# Machine-learning estimates for materials that may not exist

Bi₂SnPO₃F₈ (space group P1̄) by ML-r2SCAN and r2SCAN+rVV10 → ε∞ 3.02
Sr₂GeSe₄(100)/TmAu(110), coincidence cell 3 by ML-r2SCAN+rVV10 (remark: this method failed a lab check) → work of separation per unit area 1.53 J/m2
zinc tin selenide (Zn₂SnSe₄) (space group I4̄), F_Se by ML-HSE06 hybrid DFT (remark: further charges may be stable) → acceptor ionization energy (-/0) 1.15 eV
Hf(0001) deposited on Zr-terminated CaZrO₃(010) by ML-r2SCAN+rVV10 with HSE06 band edges → electron barrier height 1.33 eV
MgAu(110)/BaZrO₃(100) by ML-r2SCAN+rVV10 (remark: this method failed a lab check) → work of separation per unit area 1.17 J/m2
Co₂Si(001)/Pa(110) by ML-r2SCAN+rVV10 (remark: this method failed a lab check) → work of separation per unit area 4.35 J/m2
hafnium zinc calcium oxide (Hf₃ZnCa₂O₉) (space group P6₃/mmc), Ca_Zn + Zn_Ca antisite pair, charge: 0 by ML-r2SCAN meta-GGA → energy cost of swapping two nearby atoms 1.06 eV
TlGa7As8 (space group F-43m), neutral Tl vacancy, Tl-rich by ML-r2SCAN meta-GGA → defect formation energy 1.99 eV
β-In0.25Ga1.75O3/β-Al1.5In0.5O3 on β-Ga2O3(001) by an ML model of a dielectric-dependent hybrid + SOC (remark: this method failed a lab check) → conduction band offset of β-Al₁.₅In₀.₅O₃ with respect to β-In₀.₂₅Ga₁.₇₅O₃ 0.95 eV
interface between crystalline Zr₃MoC₄ and a-ZrO₂, with 2 O/nm² at the interface by ML-r2SCAN meta-GGA (remark: a learned potential made the glass) → work per unit area to separate the interface without relaxation 4.08 J/m2
amorphous (B₂O₃)₀.₃₆₅(SiO₂)₀.₄₁₃(Ta₂O₅)₀.₁₃₅(Al₂O₃)₀.₀₈₇ by ML-r2SCAN meta-GGA (remark: a learned potential made the glass) → dielectric constant κ (static) 5.45
amorphous Ni₁₇Nb₁₄Si₁₉B₅₀ by ML-r2SCAN meta-GGA (remark: a learned potential made the glass; the modulus is about 15% above a fully relaxed glass's) → modulus of elasticity 194 GPa
amorphous Ga₁₀Sb₇Se₁₇S₆₆ by ML-r2SCAN+D3 (remark: a learned potential made the glass) → predicted bandgap energy with band tails omitted 1.46 eV
amorphous (Nb₂O₅)₀.₆₆₉(TiO₂)₀.₃₀₅(Ga₂O₃)₀.₀₂₅ by ML-r2SCAN+rVV10 (remark: a learned potential made the glass) → per-atom formation energy -2.89 eV/atom
Sr₄P₂O(001) with a Mo(100) overlayer, coincidence cell 4 by ML-r2SCAN+rVV10 with HSE06 band edges (remark: this method failed a lab check) → electron barrier height 0.00 eV
alpha-manganese orthosilicate by ML-r2SCAN+U → hole eff. mass 4.4 mₑ